Estimates, from a fitted model

Columns: ML-estimated energy gap [electron-volts]; ML-estimated characteristic Debye temperature [kelvin]; ML-estimated thermal conductivity [W/(m K)]; ML-estimated coefficient of linear thermal expansion [ppm/°C]; ML-estimated highest phonon frequency [cm⁻¹]
PrIn2.7Ga0.3Se6 | 1.4 200 0.58 13.3 236
Na0.2K0.8Ag2PS4 | 2.9 220 0.456 16.7 542
Ga2Se1.5Te1.5 [Cc, monoclinic] | 1.6 210 1.67 9.9 276
Ag3 Se3 Tb1 | 1.1 180 0.447 15.1 194
Rb0.1K0.9LaSiSe4 [P21, monoclinic] | 2.9 180 0.87 19.5 427
Ce0.04Pr1.96TeO6 | 3.9 390 2.59 8.1 732
Te3Ni2S8 [C2/c] | 1.2 220 2.38 16.6 416
Ag2 Hg3 O10 S3 | 3.4 190 0.94 17.4 1015
Ba3In2(VO4)4 | 2.7 330 2.04 9.5 939
C37.3H22Si0.7 | 1.8 330 6.3 29.0 3441
Ba2 Ca1 O6 Sc1 | 2.8 400 2.25 11.6 719
Cs1 Ga1 Ge1 S4 | 3.5 200 1.31 18.3 460
Br3 Ce3 S6 W1 | 1.9 220 0.85 14.7 400
La4Si0.04Ge2.96S6O6 | 3.7 310 1.87 9.7 705
SrZn1.6Hg0.4N2 | 1.2 400 3.85 11.2 521
Al5.6In1.4Sb3P4 | 1.6 340 6.8 4.5 429